At the ML-HSE06 + spin-orbit coupling level, the InP–In0.125Ga0.875As0.125Sb0.875 heterointerface, coherently strained to (001)-oriented InAs (remark: this method failed a lab check) shows a valence-band offset (InP minus In0.125Ga0.875As0.125Sb0.875) of -0.83 eV. According to ML-HSE06 + spin-orbit coupling, the Hg0.25Cd0.75Te–In0.4375Al0.5625Sb heterointerface, coherently strained to (001)-oriented CdTe (remark: this method failed a lab check) has a valence-band offset (Hg0.25Cd0.75Te minus In0.4375Al0.5625Sb) of -0.35 eV. According to ML-HSE06 + spin-orbit coupling, the In0.125Al0.0625Ga0.8125As–In0.4375Al0.375Ga0.1875P heterointerface, coherently strained to (001)-oriented InAs0.25P0.75 (remark: this method failed a lab check) has a valence-band offset (In0.125Al0.0625Ga0.8125As minus In0.4375Al0.375Ga0.1875P) of 0.52 eV. At the ML-HSE06 + spin-orbit coupling level, Al0.5625Ga0.4375As/InAs on GaSb(001) (remark: this method failed a lab check) shows a valence-band offset (Al0.5625Ga0.4375As minus InAs) of 0.05 eV. According to ML-HSE06 + spin-orbit coupling, the In0.75Ga0.25As0.875Sb0.125–In0.9375Al0.0625As0.5625Sb0.4375 heterointerface, coherently strained to (001)-oriented In0.875Al0.125As (remark: this method failed a lab check) has a valence-band offset (In0.75Ga0.25As0.875Sb0.125 minus In0.9375Al0.0625As0.5625Sb0.4375) of -0.33 eV. According to ML-HSE06 + spin-orbit coupling, the In0.625Ga0.375As–Al0.25Ga0.75As0.125Sb0.875 heterointerface, coherently strained to (001)-oriented GaAs0.0625Sb0.9375 (remark: this method failed a lab check) has a valence-band offset (In0.625Ga0.375As minus Al0.25Ga0.75As0.125Sb0.875) of -0.31 eV. According to ML-HSE06 + spin-orbit coupling, the GaAs0.375Sb0.625–Al0.125Ga0.875As0.8125Sb0.1875 heterointerface, coherently strained to (110)-oriented AlAs (remark: this method failed a lab check) has a valence-band offset (GaAs0.375Sb0.625 minus Al0.125Ga0.875As0.8125Sb0.1875) of 0.58 eV. According to ML-HSE06 + spin-orbit coupling, the ZnS0.625Te0.375–In0.3125Al0.6875As heterointerface, coherently strained to (001)-oriented CdS0.6875Te0.3125 (remark: this method failed a lab check) has a valence-band offset (ZnS0.625Te0.375 minus In0.3125Al0.6875As) of -0.09 eV. At the ML-HSE06 + spin-orbit coupling level, In0.3125Ga0.6875As/MgS0.75Te0.25 on GaAs0.0625Sb0.9375(001) (remark: this method failed a lab check) shows a valence-band offset (In0.3125Ga0.6875As minus MgS0.75Te0.25) of 1.28 eV. According to ML-HSE06 + spin-orbit coupling, the GaAs0.8125Sb0.1875–Al0.5Ga0.5As0.5625P0.4375 heterointerface, coherently strained to (001)-oriented GaAs (remark: this method failed a lab check) has a valence-band offset (GaAs0.8125Sb0.1875 minus Al0.5Ga0.5As0.5625P0.4375) of 0.74 eV. According to ML-HSE06 + spin-orbit coupling, the In0.625Ga0.375As–In0.3125Ga0.6875As heterointerface, coherently strained to (001)-oriented GaSb (remark: this method failed a lab check) has a valence-band offset (In0.625Ga0.375As minus In0.3125Ga0.6875As) of -0.12 eV. At the ML-HSE06 + spin-orbit coupling level, Al0.625Ga0.375As/GaAs on InP(001) (remark: this method failed a lab check) shows a valence-band offset (Al0.625Ga0.375As minus GaAs) of -0.36 eV.